Estimates from a network trained on simulations for possibly hypothetical materials (not calculations).

With ML-r2SCAN+rVV10, we obtain for CsAg3TiSe4 (space group P2_1/m) an isotopically pure average lattice thermal conductivity at room temperature (r2SCAN, BTE) of 0.3 W/(m·K).
With ML-r2SCAN, we obtain for Rb2PbWO6 (space group Fm-3m) (temperature: 300) an isotopically pure average lattice thermal conductivity at room temperature (r2SCAN, BTE) of 7 W/(m·K).
Calculations on Cu2CdGeTeS3 (space group Cm) with ML-r2SCAN yield an isotopically pure average lattice thermal conductivity at room temperature (r2SCAN, BTE) of 4 W/(m·K).
Calculations on Mg2CoV3O8 (space group R-3) (300 K) with ML-r2SCAN+U yield a κ_L (isotopically pure) of 21 W/(m·K).
Calculations on Be2PN3 (space group Cc) (at 300 K) with ML-r2SCAN yield a κ_L (isotopically pure) of 139 W/(m·K).
With ML-r2SCAN+rVV10, we obtain for Si2SnP3Se9 (space group Pmm2) (300 K) a κ_L (isotopically pure) of 0.8 W/(m·K).
With ML-r2SCAN+rVV10, we obtain for CaSc2O4 (space group Pnma) an isotopically pure average lattice thermal conductivity at room temperature (r2SCAN, BTE) of 8 W/(m·K).
With ML-r2SCAN, we obtain for Ba4Li2ScSbO12 (space group P21/c) (at 300 K) a κ_L (isotopically pure) of 1.9 W/(m·K).
With ML-r2SCAN+U+rVV10, we obtain for Cs2NaMoBr6 (space group Fm-3m) (300 K) a κ_L (isotopically pure) of 0.7 W/(m·K).
With ML-r2SCAN, we obtain for BaMgCdTe3 (space group Cmcm) an isotopically pure average lattice thermal conductivity at room temperature (r2SCAN, BTE) of 0.7 W/(m·K).
Calculations on Ca2Ge2SBr6 (space group C2) (temperature: 300) with ML-r2SCAN yield an isotopically pure average lattice thermal conductivity at room temperature (r2SCAN, BTE) of 0.6 W/(m·K).
Calculations on Al2Ga4Cu4Se9S2 (space group P2) (300 K) with ML-r2SCAN yield a κ_L (isotopically pure) of 6 W/(m·K).
With ML-r2SCAN+U, we obtain for Zn3ZrO5 (space group Pca2_1) (300 K) a κ_L (isotopically pure) of 5 W/(m·K).
With ML-r2SCAN, we obtain for Ca3Mg3Cd2O8 (space group R-3) (temperature: 300) an isotopically pure average lattice thermal conductivity at room temperature (r2SCAN, BTE) of 6 W/(m·K).
With ML-r2SCAN, we obtain for Ca5Nb4O15 (space group P-3m1) (300 K) a κ_L (isotopically pure) of 2.5 W/(m·K).
With ML-r2SCAN+rVV10, we obtain for RbKAgBi (space group Amm2) (300 K) a κ_L (isotopically pure) of 0.7 W/(m·K).